formula & functional & remark & mass density [g/cm3] \\
\hline
Ti$_{65}$Zr$_{18}$Ni$_{17}$ amorphous alloy & ML-r2SCAN & a learned potential made the glass & 5.6 \\
Na$_{37}$As$_7$Nb$_{56}$ amorphous alloy & ML-r²SCAN+rVV10 & a learned potential made the glass & 4.6 \\
amorphous Ta58Co18B24 & ML-r2SCAN & a learned potential made the glass & 14.2 \\
amorphous 42SiO$_2$-31HfO$_2$-27GeO$_2$ (mol%) & ML-r²SCAN+rVV10 & a learned potential made the glass & 4.6 \\
amorphous Ti60Mg40 oxide & ML-r²SCAN+rVV10 & a learned potential made the glass & 3.7 \\
a-Sb$_{19}$Ge$_{14}$Se$_{29}$Hf$_{38}$ & ML-r²SCAN+rVV10 & a learned potential made the glass & 9.0 \\
amorphous Fe58B31C11 & ML-r2SCAN & a learned potential made the glass & 6.8 \\
amorphous Hf49Y28Ni23 oxide & ML-r²SCAN+rVV10 & a learned potential made the glass & 7.7 \\